| formula | space group | functional | remark | minimum lattice thermal conductivity [W/(m K)] |
|---|---|---|---|---|
| Mg4TiCo5 | P4/mmm | ML-DFT-r2SCAN | probably metallic, and in good metals electrons carry most of the heat | 1.2 |
| trigonal Al2C2GaTi2Zn | P3m1 | ML-DFT-r2SCAN | probably metallic, and in good metals electrons carry most of the heat | 1.5 |
| tetragonal HfIn5La5Pd6Sc5 | P4/mmm | ML-DFT-r2SCAN | probably metallic, and in good metals electrons carry most of the heat | 0.54 |
| Fe3Ge13 | R3c | ML-DFT-r2SCAN | probably metallic, and in good metals electrons carry most of the heat | 0.8 |